formula	symmetry	functional	remark	highest phonon wavenumber at q = 0 (without LO–TO splitting) [1/cm]
Zr3Hf2Se6S4	P-1	ML-r2SCAN+rVV10	without LO-TO splitting	325
KH2C2O3	Cm	ML-r2SCAN+rVV10	without LO-TO splitting	3102
lanthanum magnesium oxide (LaMg2O5)	Pbam	ML-r2SCAN+U	without LO-TO splitting	881
calcium hafnium manganese antimonide (CaHfMnSb3)	Cmcm	ML-r2SCAN+rVV10	without LO-TO splitting	224